Estimates, from a fitted model

For each compound: ML-estimated E_g [eV]; ML-estimated modulus of compression [GPa]; ML-estimated static dielectric constant; ML-estimated mean atomic volume [Å³]
Zn1.007Te0.2362Se0.7087Sb0.049: 2.09, 61, 9.8, 24.1
cubic Ca0.98Mg0.02O [Fm-3m, No. 225]: 6.94, 113, 12.0, 13.79
Ag6Sb6Pt3Se10F16: 1.74, 32.0, 17.5, 19.74
Sn0.95Pt0.05O2: 3.59, 215, 12.8, 11.80
TcO2.16H0.304Ag0.016: 1.04, 149, 16.0, 10.81
La5.94Sm0.06Al2GeS14: 2.77, 62, 16.1, 23.4
Ge0.91Sn0.09: 0.49, 72, 17.6, 23.5
BeB2S4: 3.55, 70, 7.2, 15.68
YNi0.9Pd0.1Sb: 0.15, 97, 19.4, 21.1
Mo0.95Ir0.05O2 [P42/mnm]: 1.01, 237, 18.3, 11.07
Sr2MgB1.4La0.6O6: 6.16, 106, 13.1, 12.57
AgSbSr0.06Pb0.94Se3: 0.88, 39.3, 67, 26.2
TlBiTe3Cu: 0.22, 27.9, 38.8, 30.2
FeBS2: 1.67, 82, 11.3, 14.94
Cu2Sn0.69Si0.31S3 [Cc]: 1.29, 75, 11.9, 19.34
Rb8Hf3Au2Br14Cl12: 2.12, 13.5, 8.7, 32.0